Estimated by a model fitted to DFT

Crystal & Method & Remark & Work of separation [J m⁻²] \\
\hline
Fm-3m ThN(100) on Fm-3m Al(100) & ML-estimated r2SCAN+rVV10 & - & 2 \\
Re(0001) on LaPO4(010) (monazite structure) & ML-estimated r2SCAN+rVV10 & this method failed a lab check: a work of adhesion's change between two substrates & 0.6 \\
P63/mmc Ru(10-10) on I4/mcm Mo2B(211) & ML-estimated r2SCAN+rVV10 & - & 5.7 \\
copper(111) on top of scheelite-structured barium tungstate (101) & ML-estimated r2SCAN+rVV10 & this method failed a lab check: a work of adhesion's change between two substrates & 0.5 \\
orthorhombic magnesium germanium nitride (100)/trigonal CaZn2As2(10-11) interface & ML-estimated r2SCAN+rVV10 & - & 1.1 \\
MAX-phase Ti2AlN(0001)/tetragonal MnIr(112) interface & ML-estimated r2SCAN+rVV10 & - & 4.9 \\
Al3Sc(111) on top of ζ-Fe2N-structured ditungsten carbide (101) & ML-estimated r2SCAN+rVV10 & this method has passed no lab check, and failed one on pairs that react & 3.5 \\
sodium(110) on top of litharge-structured lead(II) oxide (001) & ML-estimated r2SCAN+rVV10 & this method failed a lab check: a work of adhesion's change between two substrates & 0.3 \\